Estimates, from a fitted model

For each compound: ML-estimated lattice contribution to the thermal conductivity [W m⁻¹ K⁻¹]; ML-estimated volume per atom [Å³]; ML-estimated Debye temperature θ_D [K]; ML-estimated thermal conductivity k [W/(m K)]
La12Sc3Cr3Pt2S29, 1.4 22.0 290 0.99
Bi2 Mg2 Rh1, 1.8 23.4 180 10.8
Ge0.1Sn0.9Sb2Te4, 0.50 31.7 170 0.68
Ca3 Sb4 Zn2, 1.4 27.2 240 1.55
RuGe0.34In2Se0.66, 1.5 20.6 250 1.97
Ba3 Cu1 Tl2, 0.8 36.9 130 2.80
As3 Ba2 Fe2 Li1, 2.7 23.3 260 2.85
Cu3 P7 Sn1, 3.9 17.91 390 3.26
Tb0.6La0.4IrSb5, 1.6 25.5 240 2.79
ZnCuP, 2.1 14.87 330 2.90
Mn2Sn0.5Ge0.5S4, 1.9 20.7 300 1.58
Ba1 Zn6, 1.9 19.26 300 19.9
Ca5 Pb3 Sn1, 1.1 30.7 200 6.5
SiNiSb6, 1.9 24.3 240 13.9
As2 Eu2 Zn1, 1.0 25.8 250 1.34
Ga2 O6 Yb5, 3.6 14.84 330 1.90
Cu3 Ge1 P7, 6.0 17.32 420 4.22
Nb0.8245V0.0255CoSb [F-43m, no. 216], 3.9 17.63 360 6.0
Ag2 Sn1 Te4 Zn1, 1.1 31.1 170 1.17
Mg5 S1 Se4 [Immm, no. 71], 5.1 19.93 390 2.84
Cd2Hg2Sm, 1.5 23.4 170 22.4
ZrCo0.66Ir0.34Sb, 10 19.28 350 10.3
Sb1 Te3 Ti1, 1.1 28.6 190 0.80
CeRhSb0.99Te0.01, 2.5 22.6 240 1.70